Within ML-r2SCAN+rVV10, BaAu₂GeSe₄ (space group I222) is found to have a highest longitudinal phonon frequency at gamma of 275 cm-1.

Ho₂MnCrO₆ (space group P2₁/c) was studied in ML-r2SCAN+U, where its highest longitudinal phonon frequency at gamma equals 681 cm-1.